Surrogate-model predictions

| compound | theory | remark | interface separation energy [J/m2] |
|---|---|---|---|
| tetragonal BaNb4O6(001) deposited on TaN(11-20) (P-62m) | surrogate r2SCAN+rVV10 | - | 1.9 |
| fcc Al(110) deposited on tetragonal CuInSe2(110) | surrogate r2SCAN+rVV10 | this method failed a lab check: work of separation | 1.01 |
| Immm V3B4(001) on Pm-3m YAg(111) | surrogate r2SCAN+rVV10 | - | 2.9 |
| hexagonal Ho(0001) deposited on hexagonal Pd2Si(0001) | surrogate r2SCAN+rVV10 | - | 3.8 |
| Fm-3m Ca(110) on Pm-3m Pd3Sn(111) | surrogate r2SCAN+rVV10 | - | 2.2 |
| cubic YH2(111) deposited on B2 ErMg(100) | surrogate r2SCAN+rVV10 | - | 1.56 |
| I-42d ZnSiAs2(100) on Fd-3m Ge(100) | surrogate r2SCAN+rVV10 | - | 1.34 |
| P63/mmc Tm(0001) on Pa-3 PdSb2(111) | surrogate r2SCAN+rVV10 | - | 3.33 |